Machine-learning estimates for possibly hypothetical materials.

AlSb/In0.1875Al0.8125As0.875P0.125 heterojunction on GaAs(001) | ML-HSE06 + spin-orbit coupling (remark: this method failed a lab check) | conduction band offset (In0.1875Al0.8125As0.875P0.125 relative to AlSb): 0.2 eV
orthorhombic WP2(010) deposited on tetragonal K2MgH4(001) | ML-r²SCAN+rVV10 (remark: this method failed a lab check) | work of separation: 0.3 J m-2
β-Al1.25Ga0.75O3/β-Al1.25In0.25Ga0.5O3 on β-Ga2O3(−201) | an ML model of a dielectric-dependent hybrid + spin-orbit coupling (remark: this method failed a lab check) | valence band offset (β-Al1.25Ga0.75O3 relative to β-Al1.25In0.25Ga0.5O3): -0.2 eV
Nb2O5(100) (B-type pentoxide structure)/CuPd(110) interface | ML-r²SCAN+rVV10 (remark: this method failed a lab check) | work of separation: 1.1 J m-2
BaSrCu2S3 (space group P212121) | ML-r2SCAN | ε∞ (r2SCAN): 6.3
CaAg2TeSe (space group P3m1) | ML-HSE06 | predicted E_gap: 1.4 eV
monoclinic indium digermanate(1 1 1) surface (space group C2/m), from the bulk band edges | ML-HSE06 | IP: 8.6 eV
orthorhombic InCd3(2 0 1) surface (space group Pmmn) | ML-r2SCAN | electron work function: 4.0 eV
monoclinic MgMnV2O6 (space group C2/c) | ML-r²SCAN+U+rVV10 | predicted E_gap: 1.0 eV
rhombohedral Cu3Ni16O19 (space group R3) | ML-r²SCAN+U | enthalpy of formation: -1.1 eV per atom
MoN deposited on diamond(110) | ML-r²SCAN with HSE06 band edges (remark: this method failed a lab check) | electron Schottky barrier: 4.1 eV
orthorhombic As16S9O3 (space group Cmce) | ML-r2SCAN | electron effective mass m*: 2.0 mₑ
C14H18BrF2NO3 (space group P21), (102) surface | ML-r²SCAN+rVV10 | IP: 5.8 eV
monolayer SnSe on Al(111) | ML-r²SCAN+rVV10 with HSE06 band edges (remark: this method failed a lab check) | electron Schottky barrier: 0.6 eV
hexagonal barium sulphide(10-10) surface (space group P63mc), from the bulk band edges | ML-r²SCAN+rVV10 | IP: 4.4 eV
monoclinic Th3S5 (space group P21/c) | ML-r²SCAN+rVV10 | predicted E_gap: 0.0 eV